A fitted model's guesses (not calculations):

Formula & Symmetry & Case & Functional & Result \\
\hline
AsHoO₉Y₄ & Cm & absolute temperature 300 K & ML-DFT (r2SCAN) & isotopically pure lattice thermal conductivity 4.4 W/(m K) \\
MgSc(CO3)2 & R-3 & at 300 K & ML-r2SCAN+U & isotopically pure lattice thermal conductivity 9.9 W/(m K) \\
BaZn2(VO4)2 & P21/c & at 300 K & ML-DFT (r2SCAN) & isotopically pure lattice thermal conductivity 1.03 W/(m K) \\
CaMg₇O₈ & P3m1 & - & ML-DFT (r2SCAN) & mean lattice thermal conductivity with one isotope of each element at 300 K by the Boltzmann equation in r2SCAN 25.6 W/(m K) \\